- Na3MoO4 (Pmn21): ML-r²SCAN+U+rVV10 estimated minimum direct energy gap 1.45 eV
- C<sub>7</sub>H<sub>7</sub>CuPNO (No. 19): ML-r²SCAN+rVV10 estimated minimum direct energy gap 1.78 eV
- BiPO<sub>4</sub> (No. 152): ML-r²SCAN estimated minimum direct energy gap 4.79 eV
- CsNpH<sub>2</sub>Cl<sub>8</sub> (No. 2): ML-r²SCAN+rVV10 estimated minimum direct energy gap 1.11 eV
- Ba<sub>2</sub>Li<sub>2</sub>In<sub>2</sub>SiTe<sub>8</sub> (No. 1): ML-r²SCAN+rVV10 estimated minimum direct energy gap 1.47 eV
- Rb<sub>2</sub>LiAlAs<sub>2</sub> (No. 72): ML-HSE estimated minimum direct energy gap 2.28 eV
- C<sub>11</sub>H<sub>14</sub>O<sub>2</sub>Zr (No. 146): ML-HSE estimated minimum direct energy gap 4.63 eV
- Mg<sub>2</sub>YCoO<sub>6</sub> (No. 4): ML-HSE estimated minimum direct energy gap 1.96 eV